Machine-learning estimates for possibly hypothetical materials:

ML-r2SCAN+U predicts that NiCu2O3 (P2/c, No. 13) has a mean electron mass of 3.2 electron masses.

ML-r2SCAN+rVV10 predicts that H18C23S3O3 (F-43m, No. 216) has a mean electron mass of 6.3 electron masses.

ML-r2SCAN+rVV10 predicts that B10H8Cl2CuO2 (P-1, No. 2) has a mean electron mass of 6.7 electron masses.

ML-r2SCAN+U predicts that Mn3SeO4F8 (P2_1, No. 4) has a mean electron mass of 5.1 electron masses.

ML-r²SCAN predicts that Ba3O2(O2) (Pnnm) has a mean electron mass of 0.89 electron masses.

ML-r²SCAN gives Pr2CF2 (P4_2/nmc, No. 137) a mean electron mass of 0.50 electron masses.

ML-r2SCAN+rVV10 predicts that N3H10PO2Se (P-1, No. 2) has a mean electron mass of 0.54 electron masses.

ML-r²SCAN gives Cu6Cr6Zn4Y3K3O34 (R3m, No. 160) a mean electron mass of 9.3 electron masses.

ML-r2SCAN+U gives WBiO4 (P2_12_12_1, No. 19) a mean electron mass of 1.64 electron masses.

ML-r²SCAN predicts that Mg5B3O9F (Cm, No. 8) has a mean electron mass of 0.53 electron masses.

ML-r²SCAN gives GaScO3 (P-42m, No. 111) a mean electron mass of 0.46 electron masses.

ML-r2SCAN+rVV10 predicts that ZnIn2Te2Se2 (P1) has a mean electron mass of 0.157 electron masses.

ML-r2SCAN+rVV10 predicts that CrHgTeO6 (R3m, No. 160) has a mean electron mass of 9.2 electron masses.

ML-r2SCAN+rVV10 predicts that CsLiNpBr6 (P-31c) has a mean electron mass of 38 electron masses.

ML-r2SCAN+rVV10 predicts that N7H7Br (P3m1, No. 156) has a mean electron mass of 5.5 electron masses.

ML-r²SCAN gives RbSi2HSeO8 (P2_1/c, No. 14) a mean electron mass of 0.70 electron masses.

ML-r²SCAN predicts that NbTi3TaO9 (P222, No. 16) has a mean electron mass of 4.1 electron masses.

ML-r²SCAN gives BeSiAs2 (I-42d, No. 122) a mean electron mass of 0.36 electron masses.

ML-r2SCAN+rVV10 predicts that TiCaBaS4 (P2_1/m, No. 11) has a mean electron mass of 1.53 electron masses.

ML-r2SCAN+rVV10 gives Ba4Sr3Ca8Te15 (P-1) a mean electron mass of 0.43 electron masses.

ML-r²SCAN gives YAg2BiS4 (P2/m) a mean electron mass of 0.31 electron masses.

ML-r2SCAN+rVV10 gives Si2Po3S (C2/c, No. 15) a mean electron mass of 0.29 electron masses.

ML-r2SCAN+rVV10 predicts that Au5NbLa2Ca2Se10 (I-42m, No. 121) has a mean electron mass of 0.63 electron masses.

ML-r2SCAN+rVV10 predicts that Rb2NbS3 (P-1) has a mean electron mass of 2.57 electron masses.

ML-r2SCAN+rVV10 predicts that NbLaNa2O5 (P4/nmm, No. 129) has a mean electron mass of 1.00 electron masses.

ML-r2SCAN+rVV10 predicts that Bi2CuScSe5 (Cmc21) has a mean electron mass of 0.38 electron masses.

ML-r²SCAN gives Ba2Ti3O8 (Imm2) a mean electron mass of 1.87 electron masses.

ML-r²SCAN predicts that pyrochlore Pd2Gd2O7 has a mean electron mass of 1.09 electron masses.

ML-r2SCAN+rVV10 predicts that GaK6N3 (P1, No. 1) has a mean electron mass of 0.35 electron masses.

ML-r²SCAN gives In3Tl3Al2P8 (Pbcn, No. 60) a mean electron mass of 0.149 electron masses.

ML-r²SCAN predicts that Cd3LiRbO4 (Cm, No. 8) has a mean electron mass of 0.275 electron masses.